Within ML-DD-r²SCANH with spin-orbit coupling, C15H9F5N2O [#2] is found to have an estimated band gap of 5.25 eV.
Within ML-r2SCAN, TaAl3B2W4 [#38] is found to have a bare plasma frequency ω_pl of 3.37 eV.
manganese in nickel at 700 K was studied in ML-r2SCAN, where its ΔG_seg at grain boundaries equals -0.21 eV.
Within ML-r²SCAN+rVV10 with HSE06 band edges, Pbcn Mo2C(010) on I41/amd ZrSiO4(100) (remark: this method failed a lab check) is found to have a Schottky barrier height for electrons of 1.84 eV.
A H interstitial defect (H_i) in Ag2In2TeSe3 [#5] (under the most favorable growth conditions for the defect) was studied in ML-r²SCAN+rVV10 with HSE06 band edges (remark: further charges may be stable), where its formation energy with the Fermi level at midgap equals 1.31 eV.
Within ML-r2SCAN, Sr2Pt3GaSc4 [#115] is found to have a heat of formation of -0.91 eV atom⁻¹.
C on As's site in BaAs2O6 [C2/c] (in the growth that favours it most) was studied in ML-r²SCAN with HSE06 band edges (remark: further charges may be stable), where its formation energy with the Fermi level at midgap equals 2.12 eV.
Within ML-r²SCAN+U, nickel manganite [#5] is found to have an ε(0) of 12.8.
Cs2LiSb [#63] was studied in ML-r2SCAN, where its modulus of rigidity equals 5.5 GPa.
Within ML-r2SCAN, Al5P3Te3 [#144] is found to have an ε_inf of 7.71.
Within ML-r²SCAN+rVV10 with HSE06 band edges, Zr(0001) on top of Sb2O3(100) is found to have a Schottky barrier height for electrons of 0.98 eV.
a-C76Ta13La11 was studied in ML-r2SCAN (remark: a learned potential made the glass; the modulus is about 15% above a fully relaxed glass's), where its E equals 129 GPa.
the ZrN(100)/1L TiS3 contact was studied in ML-r²SCAN+rVV10, where its unrelaxed separation energy per unit area equals 2.78 J/m^2.
CoAl2O4(110) on top of LaCuOS(001) was studied in ML-r²SCAN+rVV10 (remark: this method failed a lab check), where its work of separation equals 1.22 J/m^2.
A H interstitial defect (H_i) in LiPrO2 [#14] (under the most favorable growth conditions for the defect) was studied in ML-r²SCAN with HSE06 band edges (remark: further charges may be stable), where its formation energy with the Fermi level at midgap equals 1.00 eV.
Y3GeSe2(112) [#71] was studied in ML-PBEsol, where its specific surface energy equals 0.78 J/m^2.
Within ML-r²SCAN+rVV10 with HSE06 band edges, a P-on-Ga antisite (P_Ga) in gallium phosphide [#216] (under the most favorable growth conditions for the defect) (remark: further charges may be stable) is found to have a formation energy with the Fermi level at midgap of 1.97 eV.
Within ML-r²SCAN+rVV10 with HSE06 band edges, CuPd(110) on top of LiYF4(112) is found to have a Schottky barrier height for electrons of 4.50 eV.
Within an ML model of a learned potential, a-Si0.58Al0.22Y0.2O1.35N0.3 is found to have a ρ of 3.17 g/cm³.
Within ML-r2SCAN, Sc3GeN2 [#12] is found to have a resistivity ρ at 300 K of 30.2 μΩ·cm.
amorphous Sn69Al25Zn6 oxide was studied in ML-r²SCAN+rVV10 (remark: a learned potential made the glass), where its formation energy per atom (E_form) equals -2.05 eV atom⁻¹.
BeSi2AgHgAs6 [#5] was studied in ML-r²SCANh (remark: without LO-TO splitting), where its maximum zone-center phonon frequency (no LO-TO splitting) equals 497 cm^-1.
a-In2O3-SnO2-BaO (34.2 mol% In2O3 and 29.5 mol% BaO, balance SnO2) was studied in ML-r²SCAN+rVV10 (remark: a learned potential made the glass), where its formation energy per atom (E_form) equals -2.00 eV atom⁻¹.
Within ML-r²SCAN+rVV10, CsLiThCl6 [#108] is found to have an effective mass of holes of 5.6 m_e.
the junction between KNbO3 and Sr0.5Ca0.5Sn0.25Ti0.75O3 on SrHf0.5Ti0.5O3(001) was studied in an ML model of a dielectric-dependent hybrid + spin-orbit coupling (remark: this method failed a lab check), where its valence-band offset (KNbO3 minus Sr0.5Ca0.5Sn0.25Ti0.75O3) equals 0.19 eV.
Within ML-r2SCAN, BaBiBS4 [#11] is found to have a compression modulus of 39.9 GPa.
Within ML-r2SCAN, amorphous Zn36Sb29Hf18W17 oxide (remark: a learned potential made the glass) is found to have a total dielectric constant (electronic + ionic) of 14.8.
Within ML-r²SCAN+rVV10, CuZn4S4Br [#4] is found to have an effective mass of holes of 1.62 m_e.
Within ML-r²SCAN+U, CdCuSiO4 [P4122] is found to have an effective mass of holes of 8.8 m_e.
Within ML-r2SCAN, amorphous Fe77B17Ni6 alloy (remark: a learned potential made the glass; the modulus is about 15% above a fully relaxed glass's) is found to have an E of 166 GPa.
Within ML-r²SCAN+rVV10, Zr(0001) on top of Ti-terminated Ti2AlC(0001) (remark: this method failed a lab check) is found to have a work of separation of 4.00 J/m^2.
Within an ML model of an optimally tuned hybrid with spin-orbit coupling, Cd2MgSe3 [#44] is found to have an estimated band gap of 2.66 eV.